Learned estimates of DFT results for materials that may not exist (not first-principles results).

Ti$_{3}$PbO$_{8}$ in P2, no. 3, O vacancy ($\mathrm{v_{O}}$) diffusion, ion charge: -2, path: the easiest
functional: ML-HSE06 on a learned potential's paths
migration barrier: 1.08 eV

Mg$_{4}$Nb$_{2}$WO$_{12}$ in R$\bar{3}$, no. 148, W vacancy ($\mathrm{v_{W}}$) diffusion, ion charge: 2, path: the easiest
functional: ML-HSE06 on a learned potential's paths
migration barrier: 2.97 eV

Ge$_{4}$Ni$_{2}$O in Fd$\bar{3}$m, no. 227, O vacancy ($\mathrm{v_{O}}$) diffusion, path: the easiest
functional: ML-r2SCAN on a learned potential's paths
migration barrier: 1.96 eV

TaSi$_{2}$ in P6$_{2}$22, no. 180, Si vacancy ($\mathrm{v_{Si}}$) diffusion, path: the easiest
functional: ML-r2SCAN on a learned potential's paths
migration barrier: 0.46 eV

WV in Fd$\bar{3}$m, no. 227, vanadium vacancy ($\mathrm{Va_{V}}$) diffusion, path: the easiest
functional: ML-r2SCAN on a learned potential's paths
migration barrier: 1.01 eV

GdCoTeO6 in P-31c, Gd migration by the interstitial mechanism, charge: 1, path: the easiest
functional: ML-r2SCAN+U on a learned potential's paths
migration barrier: 2.08 eV

AlNbO$_{4}$ in C2/m, no. 12, Al vacancy ($\mathrm{v_{Al}}$) diffusion, ion charge: 3, path: the easiest
functional: ML-r2SCAN on a learned potential's paths
migration barrier: 1.86 eV

gamma-Ba$_{4}$Ta$_{2}$O$_{9}$ in P6$_{3}$/m, no. 176, Ba vacancy ($\mathrm{v_{Ba}}$) diffusion, ion charge: 2, path: the easiest
functional: ML-r2SCAN on a learned potential's paths
migration barrier: 1.05 eV

Ba$_{2}$ScAl$_{3}$SbRhO$_{12}$ in C2, no. 5, $\mathrm{Ba_{i}}$ migration, ion charge: 2, path: the easiest
functional: ML-r2SCAN on a learned potential's paths
migration barrier: 1.16 eV

CuC$_{2}$ in P4$_{3}$2$_{1}$2, no. 96, Cu vacancy ($\mathrm{v_{Cu}}$) diffusion, ion charge: 2, path: the easiest
functional: ML-HSE06 on a learned potential's paths
migration barrier: 0.76 eV

CaLa$_{3}$Sb$_{4}$ in Pm$\bar{3}$m, no. 221, La vacancy ($\mathrm{v_{La}}$) diffusion, path: the easiest
functional: ML-r2SCAN+rVV10 on a learned potential's paths
migration barrier: 1.81 eV

Cu$_{2}$Nb$_{5}$O$_{9}$ in P4/mmm, no. 123, O vacancy ($\mathrm{v_{O}}$) diffusion, path: the easiest
functional: ML-r2SCAN on a learned potential's paths
migration barrier: 1.00 eV